At the ML-r2SCAN+rVV10 level, a neutral vacant Ge site in Ti4GeSi3Se4 (No. 111) (μ_Ge at the Ge-rich limit) shows an energy of formation of 1.8 eV.

According to ML-r2SCAN meta-GGA, a neutral vacant Ag site in yttrium silver arsenide YAgAs2 (No. 156) (μ_Ag at the Ag-rich limit) has an energy of formation of 0.2 eV.